Machine-learning estimates, not calculations

hexagonal GaN, nearest-neighbor pair of a gallium atom at an interstitial site and substitutional phosphorus on the gallium sublattice
functional: ML-estimated HSE06
binding energy when E_F lies at mid-gap: -0.54 eV

monoclinic ZrO2 (space group P21/c), Y at a Zr site beside In in place of one Zr atom
functional: estimated HSE06
binding energy (positive if they attract) (Fermi level at the host's own trapped hole's level): 0.78 eV

rhombohedral LaAlO3 (space group R-3c), N on the O site paired with Nb substituting for Al
functional: ML-predicted HSE06
remark: shallow levels aren't counted
location of ε(+1/0) above the valence band edge: 4.14 eV

α-quartz SiO2 (space group P3221), As on Si's site next to Na on Si's site
functional: ML-estimated HSE06
pair binding energy at total charge +2: 0.29 eV

monoclinic HfO2, nearest-neighbour configuration of the N-on-O substitution and Sc on the Hf sublattice
functional: ML-estimated HSE06
remark: shallow levels aren't counted
distance of the +1/-2 level below the conduction band: 3.57 eV

cubic diamond (C), Be_C-Be_C complex
functional: ML-estimated HSE06
energy gain upon Be_C(0) + Be_C(+1) → Be_C–Be_C(+1): 4.34 eV

ZrSiO4 (space group I41/amd), Ga_Si-N_O pair
functional: surrogate HSE06
fixed-charge binding energy (q = -2): -0.69 eV

molybdenite (MoS2) (space group P63/mmc), first-neighbour pair formed by Cl substituting for S and the Al-on-Mo substitution
functional: surrogate HSE06
remark: shallow levels aren't counted
transition level above valence band (-1/-2): 0.81 eV